Estimates, from a fitted model

# ML-estimated highest phonon frequency [wavenumbers]; ML-estimated Debye temperature [kelvins]
TbDyS3 = 335 287
Sm3Nb6Fe5Cu3O30 = 828 454
NiC12 = 1524 943
niobium diphosphide = 453 601
CuCo(SO4)2 = 1274 397
Ca3V3N7 = 887 532
BaAl2C2S8 = 1133 235
KBa2IO6 = 722 323
Sr2CaTeS6 = 391 263
Ba6Zn4Cu2SnS13 = 381 269
Ca(OsSb3)4 = 234 268
PdH4Pb2(BrO2)2 = 2950 184
K7HPd3F20 = 825 252
CsRbF3 = 333 164
Tl11Cr10As3S25 = 387 223
Cu2PbO4 = 632 305
lithium silicofluoride = 772 468
W4PbO = 461 245
Ba4Sr2Li6Zr2Te13 = 298 188
DyAgS2 = 288 224
Ag2C2Pt = 1301 234
FeMnO3 = 646 532
ZnH4Sn2(ClO2)2 = 2418 237
Rb2Y3ZnF13 = 523 333
I4/mmm Rb2Gd2Ti3O10 = 836 442
CaSc2Si2O8 = 989 640
Fe1.0037Mn0.0873Al1.908O4 = 785 688
Rb2PdRh2 = 294 154
Cd3H6Lu2O18S3 = 2416 338
K2Zr0.98Re0.02Cl6 = 329 190
Sn3SbO4F3 = 780 235
MoBr2O6 = 935 223